Properties predicted by machine learning for real and hypothetical materials (not first-principles results).

With ML-DFT-HSE06, we obtain for a nitrogen substitutional on selenium (N<sub>Se</sub>) in BiRhSe (space group P2<sub>1</sub>3) (remark: further charges may be stable) a (0/1−) defect level above the top of the valence band of 0.55 eV. With ML-r2SCAN+rVV10 with HSE06 band edges, we obtain for a nitrogen substitutional on sulfur (N<sub>S</sub>) in wurtz-kesterite Ag<sub>2</sub>CdSnS<sub>4</sub> (remark: further charges may be stable) a (0/1−) defect level above the top of the valence band of 0.71 eV.